These calculated values have been blurred a little, so none is exact

monoclinic HfO2 (P21/c), nearest-neighbor pair of a missing O atom and an Y atom occupying a Hf site | approximate HSE06 | defect-pair binding energy for Y_Hf(-1) + v_O(0) → Y_Hf–v_O(-1) 0.05 eV
monoclinic ZrO2 (P21/c), Ga on the Zr site next to Sr on the Zr site | approximate HSE06 (remark: the host may rearrange around Ga_Zr–Sr_Zr(0); the host may rearrange around Sr_Zr(0)) | charge-conserving binding energy for Ga_Zr(0) + Sr_Zr(0) → Ga_Zr–Sr_Zr(0) 1.24 eV
wurtzite GaN, Al_Ga-F_i pair | approximate HSE06 (remark: Al_Ga–F_i can rearrange into a lower defect; F_i can rearrange into a lower defect) | binding energy with the Fermi level at the valence band's top -0.18 eV
β-Ga2O3, complex of N substituting for O and a single Al atom replacing Ga at nearest-neighbour separation | approximate HSE06 | (0/-1) level measured from the valence band maximum 2.48 eV